Estimated by a model fitted to DFT

We ran ML-predicted HSE06 on Mn at an interstitial site neighboring a Hf-on-Sc substitution in cubic Sc2O3 (remark: shallow levels aren't counted) and found that its (3+/4+) level relative to the valence band maximum is 1.55 eV.
We ran ML-r2SCAN on interstitial Cd diffusion in MgO (q=0) and found that its migration barrier is 0.8 eV.
When Mn at an interstitial site neighboring a W-on-Hf substitution in ferroelectric orthorhombic HfO2 is calculated with estimated HSE06, the E_b (positive = bound) for E_F at the CBM is -0.4 eV.
We ran ML-HSE06 on F at an interstitial site neighboring a Sb-on-Si substitution in 4H-SiC and found that its E_b (positive = bound) for neutral defects is 3.73 eV.
We ran estimated HSE06 on a Ge-on-Ga substitution neighboring a Ca-on-Ga substitution in GaN and found that its E_b (positive = bound) for E_F at midgap is 0.56 eV.
When a Mn-on-Zr substitution neighboring a Cl-on-O substitution in m-ZrO2 is calculated with ML-predicted HSE06 (remark: shallow levels aren't counted), the (0/1+) level relative to the valence band maximum is 1.61 eV.
We ran estimated HSE06 on a S-on-Si substitution neighboring a P-on-Si substitution in zinc-blende SiGe (F-43m) (ordered arrangement of the alloy atoms) (remark: shallow levels aren't counted) and found that its (2+/3+) level relative to the valence band maximum is 0.06 eV.
We ran estimated HSE06 on a Zn-on-La substitution neighboring a Ge-on-La substitution in hexagonal La2O3 and found that its E_b (positive = bound) for (Ge_La–Zn_La)^1+ from Ge_La^1+ + Zn_La^0 is 0.49 eV.
We ran ML-r2SCAN on interstitial Sn diffusion in CdTe (q=+2) and found that its migration barrier is 0.85 eV.
We ran estimated HSE06 on a Zn-on-Al substitution neighboring a Be-on-Al substitution in AlAs and found that its E_b (positive = bound) for neutral defects is -0.37 eV.
When Se on N's site next to interstitial Na in Si2N2O (Cmc21) is calculated with surrogate HSE06 (remark: shallow levels aren't counted), the (0/2+) level relative to the valence band maximum is 3.73 eV.
We ran ML-predicted r2SCAN on interstitial Mn diffusion in GaP (q=+1) and found that its migration barrier is 0.56 eV.
We ran surrogate HSE06 on F on O's site next to I on O's site in alpha-quartz SiO2 (P3221) and found that its E_b (positive = bound) for (F_O–I_O)^0 from F_O^1- + I_O^1+ is 2.4 eV.
We ran ML-predicted HSE06 on the O vacancy neighboring a B-on-La substitution in rhombohedral LaAlO3 and found that its E_b (positive = bound) for (B_La–V_O)^0 from B_La^0 + V_O^0 is 0.52 eV.
We ran surrogate HSE06 on H at an interstitial site neighboring a Sc-on-Zn substitution in zinc-blende ZnS and found that its E_b (positive = bound) for (Sc_Zn–H_i)^0 from Sc_Zn^1+ + H_i^1- is 1.14 eV.
When interstitial Bi diffusion in orthorhombic YF3 (q=+5) is calculated with ML-estimated r2SCAN, the migration barrier is 2.34 eV.